Estimated by a model fitted to DFT

crystal; theory; work of separation W_sep [J m-2]
tetragonal Cu2HgSiTe4(001) with a rhombohedral RbLaS2(10-14) overlayer; ML-estimated r2SCAN+rVV10; 0.63
rhombohedral NiS(02-21) with a body-centered cubic Nb(110) overlayer; ML-estimated r2SCAN+rVV10; 4.08
D03 Fe3Si(100) with a face-centered cubic Al(111) overlayer; ML-estimated r2SCAN+rVV10; 3.64
P-3m1 CaO2H2(0001) on P63/mmc LiO(10-12); ML-estimated r2SCAN+rVV10; 0.85